Properties predicted by machine learning for possibly hypothetical materials (not simulated directly)

When a PbSnxTi1−xO3 (x = 0.5)/potassium niobate heterostructure (substrate: CaHfO3(001)) is calculated with an ML model of a dielectric-dependent hybrid+SOC (remark: this method failed a lab check), the valence band lineup (first layer measured from the second layer) is 0.67 eV. When a lead metastannate/strontium zirconate heterostructure (substrate: BaSn0.25Ti0.75O3(001)) is calculated with an ML model of a dielectric-dependent hybrid+SOC (remark: this method failed a lab check), the valence band lineup (first layer measured from the second layer) is 0.96 eV. We ran an ML model of a dielectric-dependent hybrid+SOC on a BaxPb1−xZrO3 (x = 0.5)/lead hafnate heterostructure (substrate: PrScO3(001)) (remark: this method failed a lab check) and found that its valence band lineup (first layer measured from the second layer) is -0.16 eV. When a Sr0.5Pb0.5Zr0.75Ti0.25O3/SrSnxTi1−xO3 (x = 0.5) heterostructure (substrate: KNbO3(001)) is calculated with an ML model of a dielectric-dependent hybrid+SOC (remark: this method failed a lab check), the valence band lineup (first layer measured from the second layer) is 1.23 eV. We ran an ML model of a dielectric-dependent hybrid+SOC on a β-Al1.5In0.25Ga0.25O3/β-Al0.25In0.25Ga1.5O3 heterostructure (substrate: β-Al0.75In0.5Ga0.75O3(−201)) (remark: this method failed a lab check) and found that its valence band lineup (first layer measured from the second layer) is -0.30 eV. We ran an ML model of a dielectric-dependent hybrid+SOC on SrSn0.75Ge0.25O3/BaTiO3 on K0.5Ag0.5Ta0.75Sb0.25O3(001) (remark: this method failed a lab check) and found that its valence band lineup (first layer measured from the second layer) is -0.79 eV. We ran an ML model of a dielectric-dependent hybrid+SOC on a potassium niobate/KTaxNb1−xO3 (x = 0.75) heterostructure (substrate: LaScO3(001)) (remark: this method failed a lab check) and found that its valence band lineup (first layer measured from the second layer) is 0.16 eV. When a β-Ga2O3/β-(AlxGa1−x)2O3 (x = 0.125) heterostructure (substrate: β-Al0.5Ga1.5O3(001)) is calculated with an ML model of a dielectric-dependent hybrid+SOC (remark: this method failed a lab check), the valence band lineup (first layer measured from the second layer) is 0.00 eV. When a β-(AlxGa1−x)2O3 (x = 0.625)/β-AlxIn1−xGaO3 (x = 0.5) heterostructure (substrate: β-Ga2O3(001)) is calculated with an ML model of a dielectric-dependent hybrid+SOC (remark: this method failed a lab check), the valence band lineup (first layer measured from the second layer) is -0.42 eV. We ran an ML model of a dielectric-dependent hybrid+SOC on a lanthanum scandate/BaTixGe1−xO3 (x = 0.25) heterostructure (substrate: LaGaO3(001)) (remark: this method failed a lab check) and found that its valence band lineup (first layer measured from the second layer) is 0.08 eV. When PbTiO3/Ba0.5Sr0.5TiO3 on SrTiO3(001) is calculated with an ML model of a dielectric-dependent hybrid+SOC (remark: this method failed a lab check), the valence band lineup (first layer measured from the second layer) is 0.89 eV. When a BaxSr1−xHfO3 (x = 0.5)/BiAlxY1−xO3 (x = 0.5) heterostructure (substrate: BaSnO3(001)) is calculated with an ML model of a dielectric-dependent hybrid+SOC (remark: this method failed a lab check), the valence band lineup (first layer measured from the second layer) is -0.91 eV. When K0.5Na0.5TaO3/CaHf0.5Ti0.5O3 on PbTiO3(001) is calculated with an ML model of a dielectric-dependent hybrid+SOC (remark: this method failed a lab check), the valence band lineup (first layer measured from the second layer) is 0.01 eV. When a sodium antimonate/calcium titanate heterostructure (substrate: AgNbO3(001)) is calculated with an ML model of a dielectric-dependent hybrid+SOC (remark: this method failed a lab check), the valence band lineup (first layer measured from the second layer) is -0.86 eV. When a lanthanum gallate/SrxCa1−xSnO3 (x = 0.5) heterostructure (substrate: SrTiO3(001)) is calculated with an ML model of a dielectric-dependent hybrid+SOC (remark: this method failed a lab check), the valence band lineup (first layer measured from the second layer) is 0.67 eV. We ran an ML model of a dielectric-dependent hybrid+SOC on β-Al1.25Ga0.75O3/β-Al0.75Ga1.25O3 on β-LuScO3(010) (remark: this method failed a lab check) and found that its valence band lineup (first layer measured from the second layer) is -0.11 eV.